Estimated by a model fitted to DFT

Li2CeP2(0001) deposited on Ge2Sb2Te5(0001) by ML-r²SCAN+rVV10 → ideal work of separation (W_sep) 0.41 J/m^2
Gd3NbO7(010) deposited on MgSe(100) by ML-r²SCAN+rVV10 → ideal work of separation (W_sep) 0.78 J/m^2
Ni3P(110) deposited on BeS(100) by ML-r²SCAN+rVV10 (remark: this method failed a lab check: work of separation) → ideal work of separation (W_sep) 1.13 J/m^2
Pd(111) on TiAl-ended Ti3AlC(111) (antiperovskite structure) by ML-r²SCAN+rVV10 (remark: this method has passed no lab check, and failed one on pairs that react) → separation work 5.27 J/m^2
BaMoO3(100) deposited on YPt2(100) by ML-r²SCAN+rVV10 → ideal work of separation (W_sep) 2.68 J/m^2
Nb3Se4(11-20) deposited on Co2AlSi2(0001) by ML-r²SCAN+rVV10 → ideal work of separation (W_sep) 0.79 J/m^2
Li2Te(111) deposited on SiC2N4(111) by ML-r²SCAN+rVV10 → ideal work of separation (W_sep) 0.79 J/m^2
BaSnO3(100) deposited on CaAgAs(10-10) by ML-r²SCAN+rVV10 → ideal work of separation (W_sep) 2.37 J/m^2
Ni(111) on B-ended ScB2(0001) (aluminium diboride structure) by ML-r²SCAN+rVV10 (remark: this method has passed no lab check, and failed one on pairs that react) → separation work 5.41 J/m^2
TiS3(001) deposited on monoclinic HfO2(10-1) by ML-r²SCAN+rVV10 → ideal work of separation (W_sep) 0.5 J/m^2
TaAs(103) deposited on Pd20Te7(11-20) by ML-r²SCAN+rVV10 → ideal work of separation (W_sep) 1.92 J/m^2
R-3m PdCoO2(01-12) on Pbam Ru5Si3(110) by ML-r²SCAN+rVV10 → ideal work of separation (W_sep) 2.61 J/m^2
Hf5Te4(100) deposited on cubic BN(100) by ML-r²SCAN+rVV10 (remark: this method failed a lab check: work of separation) → ideal work of separation (W_sep) 1.73 J/m^2
ZrB2(0001) deposited on PdCoO2(01-12) by ML-r²SCAN+rVV10 → ideal work of separation (W_sep) 4.35 J/m^2
GeS(100) deposited on BaSe3(100) by ML-r²SCAN+rVV10 → ideal work of separation (W_sep) 0.37 J/m^2
Cu3TaTe4(110) deposited on BaZrO3(110) by ML-r²SCAN+rVV10 → ideal work of separation (W_sep) 0.76 J/m^2